# Machine-learning estimates for real and hypothetical materials

ML-PBEsol gives CsSc₂OTc₂ (space group P4/mmm) a formation energy from the elements of -0.95 eV atom⁻¹. ML-r2SCAN+rVV10 gives FrKLi₂Mn₂S₄ (space group C2/m) a mh* of 3.8 m₀. ML-r2SCAN with HSE06's shift gives amorphous Mg₂₉Sb₅₄Te₁₇ (remark: a learned potential made the glass; this method failed a lab check) an estimated Tauc gap of 0.85 eV. ML-r2SCAN+rVV10 predicts that Ag₂CaSiSe₂S₂ (space group C2) (remark: without LO-TO splitting) has an ω_max(Γ) of 509 cm⁻¹.